Estimates from a network trained on simulations:

NbPtSi contact on InAs(100) by ML-r2SCAN → γ_int 1.19 J m-2
TaC contact on ZnS(110) by ML-r2SCAN → γ_int 0.77 J m-2
CoSi contact on InAlAs2(110) by ML-r2SCAN → γ_int 1.75 J m-2
PtIn2 on In2AsP(110) by ML-r2SCAN → γ_int 0.84 J m-2
Ti3Sb contact on Ge(111) by ML-r2SCAN → γ_int -0.01 J m-2
NbPt2 contact on CdTe(001) by ML-r2SCAN → γ_int 1.19 J m-2
Be on AlGaSb2(110) by ML-r2SCAN → γ_int 1.59 J m-2
ScGa3 contact on AlN(0001) by ML-r2SCAN → γ_int 1.42 J m-2